amorphous Hf58Si22Ti12W8 oxide by ML-r²SCAN+rVV10 (remark: a learned potential made the glass) → density 6.80 g/cm³
amorphous Si54Zr31Ba15 oxide by ML-r²SCAN+rVV10 (remark: a learned potential made the glass) → density 3.76 g/cm³
Te-Al-O glass (cation ratio Te:Al = 84:16) by ML-r²SCAN+rVV10 (remark: a learned potential made the glass) → density 5.26 g/cm³
amorphous Zr61Hf39 oxynitride with 46% N by ML-r²SCAN+rVV10 (remark: a learned potential made the glass) → density 7.32 g/cm³
zirconium lead oxide glass (Zr0.58Pb0.42O1.58) by ML-r²SCAN+rVV10 (remark: a learned potential made the glass) → density 6.61 g/cm³
Te-As-Zr glass (13 at.% As and 7 at.% Zr, balance Te) by ML-r²SCAN+rVV10 (remark: a learned potential made the glass) → density 5.55 g/cm³
Si26.1B12.2Y2.4O29.6N29.6 glass by ML-r²SCAN+rVV10 (remark: a learned potential made the glass) → density 2.69 g/cm³
amorphous Si55N36Zr9 oxide by ML-r²SCAN+rVV10 (remark: a learned potential made the glass) → density 2.89 g/cm³
gallium barium oxide glass (Ga0.66Ba0.34O1.33) by ML-r²SCAN+rVV10 (remark: a learned potential made the glass) → density 5.14 g/cm³
amorphous Zn44Ga32In18Sn6 oxide by ML-r²SCAN+rVV10 (remark: a learned potential made the glass) → density 5.81 g/cm³
amorphous Hf47Ti33Ta12Sr8 oxide by ML-r²SCAN+rVV10 (remark: a learned potential made the glass) → density 7.15 g/cm³
amorphous Sb29Mg16Te27Se28 by ML-r²SCAN+rVV10 (remark: a learned potential made the glass) → density 5.17 g/cm³